Machine-learning estimates, not calculations

With ML-HSE06, we obtain for Si on Hf's site next to interstitial Be in HfO2 [Pca21] (remark: shallow levels aren't counted) an ε(+2/0) − Ev of 4.08 eV.
With surrogate HSE06, we obtain for the complex formed by a sulfur substitutional on oxygen and a niobium substitutional on zirconium in monoclinic zirconium dioxide [P2₁/c] (remark: shallow levels aren't counted) an ε(+7/+5) − Ev of 0.82 eV.
Calculations on oxygen-vacancy-assisted migration of oxygen-site arsenic in α-quartz silica (q = -1) with ML-predicted r2SCAN yield a migration barrier of 4.58 eV.
With ML-predicted HSE06, we obtain for In on La's site next to Y on La's site in hexagonal La2O3 [P-3m1] a binding energy Eb (neutral pair from neutral constituents, positive means attraction) of 0.13 eV.
Calculations on the complex formed by manganese in an interstitial position and potassium in an interstitial position in silicon (Si) with ML-predicted HSE06 (remark: shallow levels aren't counted) yield an ε(+1/0) − Ev of 1.04 eV.
Calculations on the complex formed by cobalt in an interstitial position and a magnesium substitutional on silicon in zincblende Si₀.₅Ge₀.₅ (alloy in an ordered configuration) with ML-estimated HSE06 yield a binding energy Eb ((Mg_Si–Coᵢ)⁰ formed from Mg_Si⁻¹ + Coᵢ⁺¹, positive means attraction) of 0.76 eV.
With surrogate HSE06, we obtain for migration of the hydrogen interstitial in bulk 2H-molybdenum disulphide (q = -1) a migration barrier of 0.79 eV.
Calculations on Mo on Ga's site next to Re on Ga's site in wurtzite GaN [P63mc] with ML-predicted HSE06 yield a binding energy Eb (EF at the CBM, positive means attraction) of 0.76 eV.